## In6Ga4Se13O6 (space group No. 215), carriers: electrons
ML-HSE06 with spin-orbit coupling where it matters, over all directions results
CBM effective mass: 0.33 m_e

## CdMn2I6 (space group P-31m)
ML-r2SCAN+U+rVV10 results
CBM effective mass: 0.79 m_e

## WMn3(CO3)4 (space group R32)
ML-r2SCAN+U results
CBM effective mass: 5.0 m_e

## Pb2TbAl3O8 (space group Pn-3m)
ML-DFT-r2SCAN results
CBM effective mass: 0.74 m_e

## Pb5As2F12 (space group No. 12)
ML-DFT-r2SCAN results
CBM effective mass: 1.28 m_e

## Sr3Mo2O9 (space group R-3m)
ML-DFT-r2SCAN results
CBM effective mass: 2.32 m_e

## Ba4CeB2Ru2O13 (space group No. 12)
ML-DFT-r2SCAN results
CBM effective mass: 15.3 m_e

## C12H4Cl4S4 (space group No. 14)
ML-r2SCAN+rVV10 results
CBM effective mass: 3.2 m_e

## NO(AsO4) (space group No. 62)
ML-r2SCAN+rVV10 results
CBM effective mass: 3.8 m_e

## H19C11S4N3O8 (space group No. 5)
ML-r2SCAN+rVV10 results
CBM effective mass: 8.9 m_e

## In8Se7S5 (space group No. 44)
ML-r2SCAN+rVV10 results
CBM effective mass: 0.173 m_e

## Cs4TlInSb4 (space group No. 62)
ML-r2SCAN+rVV10 results
CBM effective mass: 1.06 m_e